These calculated values have been blurred a little, so none is exact

formula  symmetry  system  method  remark  result
4H-SiC  -  Be on Si's site next to interstitial O  approximate HSE06  Be_Si–O_i can rearrange into a lower defect  pair binding energy for a Fermi level at mid-gap 0.89 eV
HfZrO4  Pc  nearest-neighbour configuration of Al on the Hf sublattice and a single Ti atom replacing Hf, an ordered alloy  approximate HSE06  Al_Hf–Ti_Hf(+1) can rearrange into a lower defect; Al_Hf–Ti_Hf can rearrange into a lower defect; the host may rearrange around Al_Hf–Ti_Hf(+1)  binding energy of the +1 complex 0.34 eV
AlAs  F-43m  interstitial iron diffusion, zinc-blende, charge +1, unpaired electrons: 3  approximate r2SCAN  -  diffusion barrier (in all three dimensions) 0.51 eV
w-AlN  -  O at a N site paired with a missing Al atom  approximate HSE06  v_Al can rearrange into a lower defect  neutral binding energy 4.95 eV
cubic Sc2O3  Ia-3  Mg_Sc-H_i complex  approximate HSE06  -  complex binding energy, Mg_Sc(-1) + H_i(-1) → Mg_Sc–H_i(-2) 0.13 eV
sapphire (Al2O3)  -  complex of a C_O substitution and magnesium on the aluminum site  approximate HSE06  -  binding energy, neutral complex from neutral partners 2.48 eV
monoclinic ZrO2  -  complex of F on the O site and Nb substituting for Zr  approximate HSE06  -  energy gain upon F_O(+1) + Nb_Zr(0) → F_O–Nb_Zr(+1) 0.08 eV
periclase (MgO)  -  Sc on the Mg sublattice and B occupying one Mg site side by side  approximate HSE06  B_Mg–Sc_Mg(-2) has rearranged away from the named sites  -1/-2 thermodynamic level (from VBM) 6.58 eV